Surrogate-model predictions (not calculations):

## La2O2S(0001)/NaLuS2(10-14) interface
ML-r²SCAN+rVV10 results
dipole potential step across the interface: -0.85 eV

## BP(110)/Ba2PCl(0001) interface
ML-r²SCAN+rVV10 results
dipole potential step across the interface: 0.99 eV

## MgI2(0001)/Mg3NF3(100) interface
ML-r²SCAN+rVV10 results
dipole potential step across the interface: -0.05 eV

## SiS2(110)/Si2N2O(110) interface
ML-r²SCAN+rVV10 results
dipole potential step across the interface: -1.14 eV

## GdTaO4(001)/monoclinic HfO2(10-1) interface
ML-r²SCAN+rVV10 results
dipole potential step across the interface: 0.27 eV

## Fm-3m KH(100) on P21/c Ca3WO6(001)
ML-r²SCAN+rVV10 results
dipole potential step across the interface: -1.01 eV

## Pnma LaFeO3(100) on P63mc CdBr2(0001) [4H polytype]
ML-r²SCAN+rVV10 results
dipole potential step across the interface: 0.24 eV

## Na(110)/AgTaF6(001) interface
ML-r²SCAN+rVV10 results
dipole potential step across the interface: -0.93 eV

## Pm-3m BaSnO3(100) on P213 ZrOS(110)
ML-r²SCAN+rVV10 results
dipole potential step across the interface: -1.35 eV

## Sr3SiO(010)/SeO2(100) interface
ML-r²SCAN+rVV10 results
dipole potential step across the interface: -3.66 eV

## hexagonal La(0001)/Ba3GeO(010) interface
ML-r²SCAN+rVV10 results
dipole potential step across the interface: 1.75 eV

## FeAl6(100)/HfS3(001) interface
ML-r²SCAN+rVV10 results
dipole potential step across the interface: -1.00 eV

## hexagonal ZnS(10-10) [4H polytype]/monoclinic ZrO2(11-1) interface
ML-r²SCAN+rVV10 results
dipole potential step across the interface: 0.69 eV

## R-3m Ba3V2O8(0001) on Pnma BaCu2Se2(100), fit 2
ML-r²SCAN+rVV10 results
dipole potential step across the interface: -2.69 eV

## Cmcm TiSi2(021) on P42/mnm MgSb2O6(101)
ML-r²SCAN+rVV10 results
dipole potential step across the interface: -0.43 eV

## P63mc Ru7B3(11-20) on Fd-3m Co3O4(100)
ML-r²SCAN+rVV10 results
dipole potential step across the interface: -0.74 eV